Formula, Space group, System, Functional, Remark, Result
trisodium niobate, I4̄3m, "nickel replacing sodium (Ni_Na), at the allowed chemical potentials that minimize its formation energy", ML-r2SCAN with HSE06 band edges, further charges may be stable, E_form (EF at midgap) 0.51 eV
Dy3Mg2Fe3Cu16Sn7, P-62m, -, ML-r²SCAN, -, ΔHf -0.16 eV per atom
CrB₄ (101) contact on CaMoO₄ (001), -, -, ML-r2SCAN+rVV10 with HSE06 band edges, this method failed a lab check, φBn 0.60 eV
amorphous Y48Sr38Si14, -, -, ML-r²SCAN, a learned potential made the glass, formation energy -0.09 eV per atom
ordered MgTe₀.₈Se₀.₂, I4/mmm, -, ML-r²SCAN, -, estimated bandgap energy 1.33 eV
C₃₂H₃₂CuV₂O₁₀, P1̄, -, ML-HSE, -, estimated bandgap energy 3.09 eV
SrZrSi₂O₇, C2, evaluated at temperature T = 300 K, ML-r²SCAN, -, isotopically pure lattice thermal conductivity 4.0 W m-1 K-1
Sr₆Li₄Mn₆Be₂₁Al₆Co₃, P4mm, -, ML-r²SCAN, -, incompressibility 48.7 GPa